Machine-learning estimates, not calculations

| crystal | method | remark | work of separation [J/m²] |
|---|---|---|---|
| orthorhombic PtSi (101) on tetragonal MnAl (001) | surrogate r2SCAN+rVV10 | - | 3.4 |
| P63/mmc Dy(10-10) on Pnma ThS2(001) | surrogate r2SCAN+rVV10 | this method failed a lab check: work of separation | 1.85 |
| hexagonal Pd₂Ge (112̄1) on cubic Cu₃Au (100) | surrogate r2SCAN+rVV10 | - | 2.95 |
| Na (110)/PbO (001) (litharge type) | surrogate r2SCAN+rVV10 | this method failed a lab check: a work of adhesion's change between two substrates | 0.31 |
| tetragonal In (101) on rhombohedral MgPSe₃ (0001) | surrogate r2SCAN+rVV10 | this method failed a lab check: work of separation | 0.35 |
| Nb (110)/TiSi (001) (FeB type) | surrogate r2SCAN+rVV10 | this method has passed no lab check, and failed one on pairs that react | 3.69 |
| P42/nmc HfO2(001) on P63mc CdSe(10-10) | surrogate r2SCAN+rVV10 | - | 0.81 |
| Mo (110)/WSi-terminated W₅Si₃ (110) (W5Si3 type) | surrogate r2SCAN+rVV10 | this method has passed no lab check, and failed one on pairs that react | 4.93 |
| cubic KMgH₃ (100) on orthorhombic PtO₂ (010) | surrogate r2SCAN+rVV10 | - | 0.67 |
| Pm-3m PrHg(110) on P63/mmc Mo2GaC(10-10) | surrogate r2SCAN+rVV10 | - | 1.92 |
| Pm-3m AuZn(100) on Pnnm OsSb2(101) | surrogate r2SCAN+rVV10 | this method failed a lab check: work of separation | 2.12 |
| rhombohedral LiPb (101̄1) on tetragonal RuO₂ (110) | surrogate r2SCAN+rVV10 | - | 2.39 |
| monoclinic Ta₂Te₃ (201̄) on hexagonal YSi₂ (101̄1) | surrogate r2SCAN+rVV10 | - | 0.53 |
| monoclinic TaSb₂ (201̄) on trigonal Te (101̄0) | surrogate r2SCAN+rVV10 | this method failed a lab check: work of separation | 0.52 |
| tetragonal NbRu (111) on cubic PbTe (110) | surrogate r2SCAN+rVV10 | this method failed a lab check: work of separation | 2.22 |
| cubic RbAu (110) on tetragonal CdSnP₂ (100) | surrogate r2SCAN+rVV10 | - | 0.93 |